These calculated values have been blurred a little, so none is exact.

If approximate HSE06 is used for the Cd_Ga-O_P complex in zinc-blende GaP (F-43m), the resulting binding energy (positive if they attract) (between neutral defects) is 1.71 eV.
Approximate HSE06 (VASP, unrelaxed, spin: True) predicts the shift of the electron barrier for Ga_Si at the a-Ti0.50Si0.50/Si interface (wide sample 3, layer 2, site 6, nearest neighbors: 2 Ti, 4 Si) to be about 0.0 eV.
Density functional theory with approximate r²SCAN puts the binding energy (positive if they attract) (v_Te(+2) + v_Te(+2) → v_Te–v_Te(+4)) for a vacancy of Te next to a vacancy of Te in zinc-blende CdTe (F-43m) at -1.1 eV.
Our approximate r²SCAN estimate of the lowest energy found relative to the nearest pair (charge +2, 4.54 Å apart) for the B_Ga-F_N complex in wurtzite GaN is 1.1 eV.
